Machine-learning estimates, not calculations

With surrogate r2SCAN, we obtain for interstitial Pd atoms with charge +2 in HfO2 (space group Pca21) (polar orthorhombic) a long-range migration barrier of 2.56 eV.